- K0.5Ag0.5SbO3/CaSnO3 on KSbO3(001): an ML model of a dielectric-dependent hybrid+SOC (remark: this method failed a lab check) hole barrier from the first layer into the second 1.2 eV
- Ba₂Ag₂SeS₂ [No. 12]: ML-r2SCAN+rVV10 hole mass 0.9 m_e